About these data: all values are estimated by a machine-learned model of the named method and are neither calculated nor measured. Some random noise has been added.

In this work, the binding energy for neutral defects (energy cost of separating the pair) for an interstitial Co atom next to an interstitial C atom in rhombohedral perovskite lanthanum aluminium oxide at the estimated HSE06 level is 4.0 eV.
Property: binding energy (positive if they attract) (between neutral defects); system: Ru replacing In complexed with an interstitial Al atom in CuAu-type InGaAs2 (long-range-ordered alloy); estimated HSE06 value: 1.8 eV.
For the association energy for neutral defects (energy released on pairing) for the Ba-vacancy pair (Ba(Ti)–V(Ti)) in anatase titanium dioxide, the estimated HSE06 value is about 1.3 eV.
Note on a defect pair of N-site C and B-site In in c-boron nitride: Eb (neutral pair from neutral constituents, positive = bound) with estimated HSE06 is about 0.56 eV.
Within the estimated HSE06 approximation, the binding energy (positive if they attract) (between neutral defects) for the Cu–Sc complex (Cu_i–Sc_Cu) in cuprite (copper(I) oxide) takes the value about 1.2 eV.
Checked the estimated HSE06 pair binding strength (energy by which the neutral pair lies below its separate neutral constituents) for a vacancy left by a missing Te atom with a single indium atom replacing Te as its nearest neighbour in 1L MoTe2 and got 0.35 eV.
The value we adopt for the estimated HSE06 Eb (energy released on pairing) for neutral defects of the complex formed by the Sc interstitial and Zr substituting for B in zinc-blende boron arsenide is 1.8 eV.
Estimated binding energy (neutral defects, isolated defects minus complex) for a Sb–Sb defect pair (SbSi–SbO) in ZrSiO4 (I41/amd, No. 141) (estimated HSE06): about 3.85 eV.
In this work, the E_bind for neutral defects (> 0 is attractive) for the N–Na complex (N(O)–Na(i)) in MgO (No. 225) at the estimated HSE06 level is about 4.8 eV.
